Estimates, from a fitted model

For each compound: ML-estimated band gap [eV]; ML-estimated mean atomic volume [Å³/atom]; ML-estimated fusion temperature [K]
Al₀.₆₁Ga₀.₃₉As 2.1 22.7 1568
Sr₂SnO₃F₂ 4.3 14.76 1845
Li₂ZnSi₂O₆ 6.7 10.90 1394
K₂VAgO₄ 2.8 17.16 1046
Li₃NO₃ 2.4 9.99 757
SmBi2S4Cl 1.4 24.2 1256
Ga₀.₉₉In₀.₀₁SnSbTe 0.37 29.0 846
monoclinic AlC₃NTeSBr₅ [P2₁/c] 2.7 27.1 461
Ag₂HgSn₀.₉₂Ba₀.₀₈S₄ 1.5 24.4 1086
HfCuO₃ 2.7 11.63 2068
Li₁₃Ta₄N₁₀Cl₃ 3.1 12.62 1394
Gd₀.₈₄₄₈Y₀.₀₃₅₂Yb₀.₁Er₀.₀₂VO₄ 3.7 13.76 1959
MgLuPO5 7.3 11.63 1838
CuGa₀.₂₇Cr₀.₇₃O₂ 3.0 10.94 1824
orthorhombic Sn₀.₉₂Au₀.₀₈I₂ [Pnma] 2.0 38.4 550
GeCr₂Se₄ 0.79 20.7 1189
BaGa₂SnS₆ 2.9 24.4 1281
PbIr₂V₂O₁₁ 0.8 13.44 1254
Ba₄Sb₃O₈Cl 3.2 20.9 1412
BiCl₀.₉₂Br₀.₀₈O 3.2 18.89 933
Li₃Bi₆S₁₀Mn 0.8 22.9 1026
SnTe₀.₄Se₁.₆ 0.9 27.2 891
NaLaP₂S₆ 3.2 22.7 1128
YO₀.₆₆₅S₀.₀₃₅H₁.₆ 2.8 11.46 1535
LiPbN₉O₁₅ 3.2 13.09 469
CsYbCdS3 2.7 27.6 1451
Ga₁.₆₈Cu₀.₃₂Se₂.₈₅ 1.8 23.9 1311
Cu₃NiO₄ 1.5 9.93 1475
Pr(AsSe2)3 1.1 25.0 928
Er₀.₇Eu₀.₃FeO₃ 1.9 11.43 1942
LiTcSe4·3H2O 1.7 15.50 516
Cd5La2Rb2S8Se 2.6 26.6 1406